amorphous aluminum silicon oxynitride (Al0.56Si0.44O1.428N0.195) by an ML model of a learned potential -> volumetric mass density 2.68 g cm⁻³
amorphous Se0.72Ga0.12Si0.09Ge0.07 by an ML model of a learned potential -> volumetric mass density 3.92 g cm⁻³
amorphous Si0.61Al0.36Y0.03O1.8 by an ML model of a learned potential -> volumetric mass density 2.45 g cm⁻³
amorphous Se0.55Si0.25As0.2 by an ML model of a learned potential -> volumetric mass density 3.36 g cm⁻³
non-crystalline (SiO2)0.71(Y2O3)0.29 by an ML model of a learned potential -> volumetric mass density 3.66 g cm⁻³
amorphous Si79La21 oxynitride with 5% N by an ML model of a learned potential -> volumetric mass density 3.16 g cm⁻³
amorphous Te0.4S0.34As0.18Ge0.08 by an ML model of a learned potential -> volumetric mass density 4.31 g cm⁻³
amorphous Mg0.51Si0.32Al0.17O1.41 by an ML model of a learned potential -> volumetric mass density 2.73 g cm⁻³